Estimated by a model fitted to DFT

Calculations on P63/mmc Ru(10-10) on R-3m SrSn2As2(0001) with estimated r2SCAN+rVV10 yield a work of separation (WoS) of 2.4 J/m².
With estimated r2SCAN+rVV10, we obtain for Ca(001) on OsO<sub>2</sub>(101) (remark: this method has passed no lab check, and failed one on pairs that react) an interfacial cleavage energy of 3 J/m².
Calculations on Fm-3m Th(100) on top of Fm-3m Au(100) with estimated r2SCAN+rVV10 yield a work of separation (WoS) of 3.5 J/m².
With estimated r2SCAN+rVV10, we obtain for Pm-3m Ni<sub>3</sub>Ge(110) on top of P4<sub>2</sub>/mnm IrO<sub>2</sub>(100) a work of separation (WoS) of 3.2 J/m².
With estimated r2SCAN+rVV10, we obtain for Cr(110) on MoO<sub>3</sub>(100) (remark: this method failed a lab check: a work of adhesion's change between two substrates) an interfacial cleavage energy of 2.3 J/m².
Calculations on Pnma PtGe(001) on top of Im-3m K(100) with estimated r2SCAN+rVV10 yield a work of separation (WoS) of 1.3 J/m².
Calculations on Fm-3m Rb2S(111) on Fm-3m PbF2(111) with estimated r2SCAN+rVV10 yield a work of separation (WoS) of 0.3 J/m².
Calculations on I4/mmm In(110) on P42/mnm MgF2(101) with estimated r2SCAN+rVV10 (remark: this method failed a lab check: work of separation) yield a work of separation (WoS) of 0.3 J/m².
With estimated r2SCAN+rVV10, we obtain for R-3m Y<sub>2</sub>C(10-14) on top of F-43m ErNiSb(110) (remark: this method failed a lab check: work of separation) a work of separation (WoS) of 1.9 J/m².
With estimated r2SCAN+rVV10, we obtain for Immm Nb<sub>3</sub>B<sub>4</sub>(101) on top of P6<sub>3</sub>/mmc NiAs(10-10) a work of separation (WoS) of 2.8 J/m².
With estimated r2SCAN+rVV10, we obtain for P-3m1 SiTe2(01-11) on I4/mmm ZrAl3(101) a work of separation (WoS) of 1.8 J/m².
With estimated r2SCAN+rVV10, we obtain for P6<sub>4</sub>22 TaSi<sub>2</sub>(10-11) on top of Fm-3m Ag(100) a work of separation (WoS) of 2.1 J/m².
Calculations on P-4m2 AlInAs<sub>2</sub>(001) [zincblende (100)] on top of P6<sub>3</sub>/mmc CuScO<sub>2</sub>(11-20) with estimated r2SCAN+rVV10 yield a work of separation (WoS) of 1.1 J/m².
With estimated r2SCAN+rVV10, we obtain for C2/m CuAl(10-1) on top of Pnma SrCaSi(001) (remark: this method failed a lab check: work of separation) a work of separation (WoS) of 1.8 J/m².